Estimates for ideal, clean interfaces

ML-r2SCAN+rVV10 gives the CuAu(101)/NbN(001) (rock salt structure) interface (remark: this method has passed no lab check, and failed one on pairs that react) an interface separation energy of 1.8 J/m2. ML-r2SCAN+rVV10 predicts that a Pt(110) (Fm-3m)/SrHg(100) (Pm-3m) junction has a work of separation per unit area of 3.7 J/m2. ML-r2SCAN+rVV10 gives a Ni3Ge(111) (Pm-3m)/LiCoO2(0001) (R-3m) junction (remark: this method failed a lab check: work of separation) a work of separation per unit area of 1 J/m2. ML-r2SCAN+rVV10 gives a CdP2(100) (Pna2_1)/AlN(10-10) (P6_3mc) junction a work of separation per unit area of 1.6 J/m2. ML-r2SCAN+rVV10 predicts that a NbPd3(001) (I4/mmm)/SrSe(100) (Fm-3m) junction (remark: this method failed a lab check: work of separation) has a work of separation per unit area of 1.2 J/m2. ML-r2SCAN+rVV10 predicts that Cmcm ScSi(010) on P4/mmm K2PtCl4(111) (remark: this method failed a lab check: work of separation) has a work of separation per unit area of 1.9 J/m2. ML-r2SCAN+rVV10 gives a Sr2NBr(10-11) (R-3m)/LaCuOSe(101) (P4/nmm) junction a work of separation per unit area of 0.7 J/m2. ML-r2SCAN+rVV10 predicts that Fm-3m Ag(110) on Fm-3m Cs2TeCl6(110) (remark: this method failed a lab check: work of separation) has a work of separation per unit area of 0.4 J/m2.